Estimates for ideal, clean interfaces

Calculations on the A15 Nb3Te(100)/Cu3Au-type VIr3(100) interface with surrogate r2SCAN+rVV10 yield a work of separation W_sep of 5.14 J/m². Calculations on the pyroxene-type BiGaO3(100)/SiO2(110) [I-42d] interface with surrogate r2SCAN+rVV10 yield a work of separation W_sep of 2.23 J/m². Calculations on Fm-3m ScSe(100) on P43212 SiO2(001) with surrogate r2SCAN+rVV10 (remark: this method failed a lab check: work of separation) yield a work of separation W_sep of 2.42 J/m². Calculations on the CsCl-type YAg(110)/orthorhombic TlF(100) interface with surrogate r2SCAN+rVV10 (remark: this method failed a lab check: work of separation) yield a work of separation W_sep of 0.79 J/m². With surrogate r2SCAN+rVV10, we obtain for the hexagonal Ru(10-10)/rhombohedral LaCuO2(11-20) interface (remark: this method failed a lab check: work of separation) a work of separation W_sep of 1.58 J/m². With surrogate r2SCAN+rVV10, we obtain for the cubic HfRu(110)/matlockite-type NdOCl(001) interface (remark: this method failed a lab check: work of separation) a work of separation W_sep of 0.7 J/m². Calculations on the cubic Laves phase NdPt2(110)/orthorhombic CdP2(100) interface with surrogate r2SCAN+rVV10 (remark: this method failed a lab check: work of separation) yield a work of separation W_sep of 1.8 J/m². With surrogate r2SCAN+rVV10, we obtain for the orthorhombic HfSi2(010)/tetragonal BaSe3(100) interface (remark: this method failed a lab check: work of separation) a work of separation W_sep of 2.55 J/m². With surrogate r2SCAN+rVV10, we obtain for the orthorhombic Pd3S(001)/tetragonal Sn(110) interface a work of separation W_sep of 2.64 J/m². With surrogate r2SCAN+rVV10, we obtain for the tetragonal TiAl3(101)/PuBr3-type DyCl3(021) interface (remark: this method failed a lab check: work of separation) a work of separation W_sep of 0.78 J/m². With surrogate r2SCAN+rVV10, we obtain for Fm-3m YP(100) on Pm-3m TbHg(100) a work of separation W_sep of 1.87 J/m². With surrogate r2SCAN+rVV10, we obtain for the MgAgAs-type HoAuSn(110)/cubic ZnS(110) interface a work of separation W_sep of 1.16 J/m². Calculations on the body-centered cubic Nb(110)/cubic BP(110) interface with surrogate r2SCAN+rVV10 (remark: this method failed a lab check: work of separation) yield a work of separation W_sep of 4.33 J/m². With surrogate r2SCAN+rVV10, we obtain for the trigonal PtSe2(0001)/orthorhombic BaPdS2(110) interface (remark: this method failed a lab check: work of separation) a work of separation W_sep of 0.43 J/m². Calculations on the hexagonal V2AlC(0001)/tetragonal PtS(101) interface with surrogate r2SCAN+rVV10 (remark: this method failed a lab check: work of separation) yield a work of separation W_sep of 3.71 J/m². With surrogate r2SCAN+rVV10, we obtain for Fd-3m Ge(110) on Pm-3m SrZrO3(110) a work of separation W_sep of 1.31 J/m².